Compound, Space group, System, Functional, Remark, Result
monoclinic Ag1 Al1 Se1 Te1, Cc, N(Te) center, ML-HSE06 hybrid DFT, further charges may be stable, charge-state transition level (0/1-) referenced to the VBM 0.0 eV
bismite-type Bi₂O₃(1̄01)/Na(110) interface, -, -, ML-r²SCAN+rVV10, this method failed a lab check, ideal work of separation 0.7 J/m2
wolframite-type MgWO₄(010)/In(101) interface, -, -, ML-r²SCAN+rVV10 with HSE06 band edges, -, Schottky barrier height for electrons 0.7 eV
"Ca₀.₅Pb₀.₅HfO₃/Sr₀.₅Pb₀.₅Zr₀.₅Sn₀.₅O₃ heterojunction, (001) orientation, at the in-plane lattice constant of La₀.₅Y₀.₅ScO₃", -, -, an ML model of a dielectric-dependent hybrid + SOC, this method failed a lab check, VBO (Ca₀.₅Pb₀.₅HfO₃ relative to Sr₀.₅Pb₀.₅Zr₀.₅Sn₀.₅O₃) 0.5 eV